Machine-learning estimates, not calculations

A complex of S occupying one O site and Fe at a site normally held by Al at nearest-neighbour separation in α-Al2O3 [R-3c] was studied in estimated HSE06, where its binding energy associated with Fe_Al(-2) + S_O(0) → Fe_Al–S_O(-2) equals 0.67 eV.
Within ML-estimated HSE06, the Ga_Zn-Mn_Zn complex in wurtzite ZnO (remark: shallow levels aren't counted) is found to have a thermodynamic charge transition level (+2/+1) from the valence band of 0.45 eV.
The I_C-Sn_Si complex in 4H-SiC was studied in ML-estimated HSE06, where its Fermi-level-dependent binding energy at the valence band's top equals -0.21 eV.
Gallium at a tin site paired with a manganese interstitial in tetragonal rutile SnO2 was studied in surrogate HSE06 (remark: shallow levels aren't counted), where its charge transition level (+3/+2) below the conduction band minimum equals 2.12 eV.
A complex of Li at an interstitial site and the Y_Ga substitutional defect at nearest-neighbour separation in hexagonal GaN was studied in surrogate HSE06, where its binding energy for Y_Ga(0) + Li_i(+1) → Y_Ga–Li_i(+1) equals 0.11 eV.
A complex of gold substituting for silicon and an extra, interstitial nickel atom in zinc-blende SiGe (an ordered alloy) was studied in ML-predicted HSE06 (remark: shallow levels aren't counted), where its (0/-1) level measured from the valence band maximum equals 0.38 eV.
Within estimated HSE06, Mo on Si's site next to a vacancy of Si in hafnon, HfSiO4 (remark: shallow levels aren't counted) is found to have a thermodynamic +1/-2 level above the valence band of 2.44 eV.
Ru_i, q = +2 in ZrO2 [P42/nmc] (tetragonal) was studied in surrogate r2SCAN, where its kinetic barrier to long-range diffusion equals 2.56 eV.
The W_Al-Cr_i pair in wurtzite AlN was studied in estimated HSE06 (remark: shallow levels aren't counted), where its +5/+4 level relative to the VBM equals 0.66 eV.
A N_O substitution beside aluminum replacing a silicon atom in alpha-quartz SiO2 [P3221] was studied in ML-HSE06 (remark: shallow levels aren't counted), where its location of ε(+3/+2) above the valence band edge equals 0.53 eV.
Within ML-estimated HSE06, a nearest-neighbor pair of an extra, interstitial F atom and a Ga_Sb substitution in cubic GaSb (remark: shallow levels aren't counted) is found to have a E(+1/0) − E_VBM of 0.02 eV.
Within ML-HSE06, a complex of substitutional Mo on the Ti sublattice and interstitial K in rutile TiO2 [P42/mnm] is found to have a binding energy for all-neutral constituents of 0.06 eV.
Within ML-estimated HSE06, Be on W's site next to interstitial Be in 2H-WSe2 is found to have a binding energy (positive if they attract) (Fermi level at the conduction band's bottom) of 2.62 eV.
Within ML-estimated HSE06, substitutional Si on the In site paired with an extra In atom between lattice sites at nearest-neighbour distance in bixbyite In2O3 is found to have an equilibrium binding energy at mid-gap of 0.07 eV.
Within estimated HSE06, a nearest-neighbor pair of a carbon interstitial and nickel in place of one scandium atom in cubic Sc2O3 [Ia-3] is found to have a binding energy of the complex formed via Ni_Sc(-1) + C_i(+4) → Ni_Sc–C_i(+3) of 2.49 eV.
Within ML-HSE06, the Ca_Hf-Li_Hf pair in polar orthorhombic HfO2 is found to have a fixed-charge binding energy (q = 0) of 1.38 eV.
Cl on Se's site next to Mo on Zn's site in sphalerite ZnSe was studied in surrogate HSE06 (remark: shallow levels aren't counted), where its (+1/0) level measured from the valence band maximum equals 1.88 eV.
Within surrogate HSE06, an Y_Zn substitution next to the Zn vacancy in zinc-blende ZnTe (remark: shallow levels aren't counted) is found to have a position of the +1/0 level above the VBM of 0.14 eV.
N on C's site next to Te on C's site in diamond (C) was studied in ML-predicted HSE06 (remark: shallow levels aren't counted), where its location of ε(0/-1) above the valence band edge equals 4.31 eV.
Au on Ge's site next to interstitial F in diamond-cubic Ge [Fd-3m] was studied in ML-estimated HSE06 (remark: shallow levels aren't counted), where its (0/-1) level measured from the valence band maximum equals 0.26 eV.
N at a site normally held by B in the first coordination shell of Co at an interstitial site in h-BN [P63/mmc] was studied in ML-predicted HSE06, where its neutral complex dissociation energy equals 2.81 eV.
A complex of a single Na atom replacing Ga and F substituting for O at nearest-neighbour separation in β-Ga2O3 was studied in ML-HSE06 (remark: shallow levels aren't counted), where its thermodynamic charge transition level (0/-1) from the valence band equals 1.08 eV.
Within ML-HSE06, the C_La-F_O pair in hexagonal La2O3 is found to have a binding energy (positive if they attract) (C_La(+2) + F_O(+1) → C_La–F_O(+3)) of 0.32 eV.
Within ML-predicted HSE06, the 1NN complex of an interstitial Zn atom with a single Ga atom replacing Zn in zinc-blende ZnS is found to have a binding energy (positive if they attract) (Ga_Zn(+1) + Zn_i(+2) → Ga_Zn–Zn_i(+3)) of -0.86 eV.
S_O + V_O complex carrying total charge 0 in BeO (wurtzite) was studied in estimated r2SCAN, where its migration barrier equals 5.19 eV.
Within surrogate r2SCAN, Mn interstitial in charge state +2 in Hf0.5Zr0.5O2 in hafnia's polar orthorhombic form, with Hf and Zr in alternate (001) planes is found to have a rate-limiting migration barrier of 2.36 eV.
The -4 state of the Cd_Al–V_Al complex in zinc-blende AlAs was studied in ML-predicted r2SCAN, where its migration energy equals 1.9 eV.
Within ML-r2SCAN, B(i) in charge state -1 in YF3 [Pnma] (orthorhombic) is found to have a migration barrier of 1.06 eV.
Within ML-predicted r2SCAN, O-site As with an adjacent O vacancy in the -1 charge state in MgO (rock-salt) is found to have a long-range migration barrier of 4.71 eV.
Pd_Pt + V_Pt complex in Pt (fcc) was studied in ML-predicted r2SCAN, where its migration barrier equals 1.45 eV.
Within ML-HSE06, the C_As-H_i pair in zinc-blende GaAs is found to have a complex binding energy, C_As(-1) + H_i(+1) → C_As–H_i(0) of 1.36 eV.
Within ML-estimated HSE06, Se on the O site next to a Mn_i interstitial in antiferrodistortive SrTiO3 is found to have a complex binding energy for total charge +2 of 0.17 eV.